Properties predicted by machine learning (not first-principles results).

Formula & Symmetry & Functional & Colour CIELAB (L*) \\
\hline
orthorhombic Y4Al4V4Cu7Ni & Imm2 & ML-r²SCAN & 78.9 \\
orthorhombic Mg3Zn8Fe16Ag4S & Amm2 & ML-r²SCAN & 79.6 \\
tetragonal Ba9Sr3Mg5Sn6Pt3 & I4/mmm & ML-r²SCAN+rVV10 & 74.0 \\
orthorhombic BaCaGaGe & Immm & ML-r²SCAN & 71.7 \\